Values estimated by a neural network for real and hypothetical materials (not simulated directly).

| crystal | symmetry | theory | second-order elastic constant C12 [GPa] |
|---|---|---|---|
| ErInBiPdRh4 | P31m, No. 157 | ML-r2SCAN | 125 |
| Au6BPd3 | P1 | ML-r2SCAN | 138 |
| K2Sr2NiMoO8 | P3m1, No. 156 | ML-r2SCAN+U | 54 |
| NiSnF6 | P-31c, No. 163 | ML-r2SCAN+U | 13 |